Output of a DFT surrogate for real and hypothetical materials:

Formula, Symmetry, Theory, Bulk modulus [GPa]
Ba2NiCo4Ge3, P-4m2, ML-r2SCAN meta-GGA, 61
Li2Y2Cd2RhF15, P312, ML-r2SCAN meta-GGA, 79
Zn3GaScSe6, Pm, ML-r2SCAN meta-GGA, 49
Y2RhCuAl4, Amm2, ML-r2SCAN meta-GGA, 94
Mg2(AlO3)F, Pnma, ML-r2SCAN meta-GGA, 161
Cu5O6, C2/m, ML-r2SCAN+U, 104
SbRuIrSi2, I-4m2, ML-r2SCAN meta-GGA, 175
TiV5Mo2, I4/mmm, ML-r2SCAN meta-GGA, 187
Ni3Pd, Pmm2, ML-r2SCAN meta-GGA, 198
CoSn2Si2, I4/mmm, ML-r2SCAN meta-GGA, 93
Cs3VCl6, C2/c, ML-r2SCAN+U+rVV10, 17
B7Bi3, Cmmm, ML-r2SCAN+rVV10, 40
Th7Bi3N2, I4/mmm, ML-r2SCAN+rVV10, 90
Mg2ZrZnNi3Ir, P2_1/m, ML-r2SCAN meta-GGA, 136
Ba2Sr3AgMg2Si4O16, Pm, ML-r2SCAN meta-GGA, 103
La3Pd4In2, C2/m, ML-r2SCAN meta-GGA, 73
La2Mn3SnPtRh3, P-4m2, ML-r2SCAN meta-GGA, 112
ScPdZnIn, F-43m, ML-r2SCAN meta-GGA, 109
SrCo, P6_3/mmc, ML-r2SCAN meta-GGA, 30
SrMn9Cu9IrRu, Cmcm, ML-r2SCAN meta-GGA, 104
Rb2LiCeF6, Fm-3m, ML-r2SCAN+U, 44
Mn4VGe6F3, Cm, ML-r2SCAN meta-GGA, 63
La2Ti12Zn3Pd8Pt19, R3m, ML-r2SCAN meta-GGA, 186
Mg2Sn3AlS8, I422, ML-r2SCAN meta-GGA, 63